In place of calculations or measurements, all entries below give a machine-learned model's estimate of what the named method would yield. Some random noise has been added.

Question: For an interstitial Zn atom at the interface of Pt (fcc) on Si(111) (remark: an idealized interface), what is the best-site segregation energy (interface minus semiconductor interior) in ML-estimated r2SCAN? Answer: -3.89 eV.
Checked the ML-estimated r2SCAN interfacial segregation energy (energy at the preferred interface site, taking the semiconductor interior as zero) for the Zn/Ge(100) heterointerface hosting Te occupying one Ge site (remark: an idealized interface) and got -2.59 eV.
The binding energy of the complex for neutral pair from neutral constituents (positive means attraction) for the Sr-F pair (Sr_B–Fᵢ) in zinc-blende boron monoarsenide, according to ML-estimated HSE06, is about 2.1 eV.
The value we adopt for the ML-estimated HSE06 pair binding energy for neutral pair from neutral constituents (positive = bound) of an arsenic substitutional on silicon next to a tin substitutional on germanium (As_Si–Sn_Ge) in zinc-blende SiGe (ordered alloy) is about 0.8 eV.
The complex binding energy for neutral defects (> 0 is attractive) that ML-estimated HSE06 assigns to interstitial S next to interstitial W in diamond cubic Si (Fd-3m) is about 0.73 eV.
Modelling the Pt_i–Re_Al complex in rhombohedral perovskite lanthanum aluminate with ML-estimated HSE06, one finds that the binding energy Eb for neutral pair from neutral constituents (positive = bound) is 1.3 eV.
For the binding energy (neutral pair from neutral constituents, positive means attraction) of the silicon–niobium complex (Si_Ca–Nb_i) in fluorite calcium difluoride, ML-estimated HSE06 yields about 1.0 eV.
Within the ML-estimated HSE06 approximation, the association energy (neutral pair from neutral constituents, isolated defects minus complex) for the hydrogen-hafnium pair (H_i–Hf_Be) in wurtzite BeO takes the value -0.2 eV.
With ML-estimated r2SCAN, the best-site segregation energy for the B_Si substitutional defect placed at the Zr-on-Si(111) interface (remark: an idealized interface) is about -1.23 eV.
For the a-Al2Ti2O7/Si(100) heterointerface hosting an extra Fe atom between lattice sites (remark: an idealized interface; a learned potential made the glass), we find the ML-estimated r2SCAN interface segregation energy to be about 0.2 eV.
We report the ML-estimated r2SCAN interface segregation energy (lowest-energy interface site minus semiconductor bulk site) for the Bi-on-Si substitution sitting between the Pt3Pb (relaxed from COD 1523554) film and the Si(100) surface (remark: an idealized interface) as -0.6 eV.
The ML-estimated HSE06 result for the binding energy (positive if they attract) (between neutral defects) of Mg on the Zr site complexed with Pd at an interstitial site in zircon (ZrSiO4) is 6.0 eV.
Within ML-estimated r2SCAN+rVV10, the relaxed interfacial work of separation for an overlayer of Pd(111) on α-cristobalite-structured SiO2(101) with F impurities at 1.1e15 cm⁻² at the buried interface (remark: this method failed a lab check: a work of adhesion's change between two substrates) comes to 0.8 J/m^2.
Within ML-estimated r2SCAN, the relaxed separation energy per unit area for Co(0001) on ThO2(111) with 1/4 ML of O between them (remark: not checked against measurements) comes to 0.6 J/m^2.
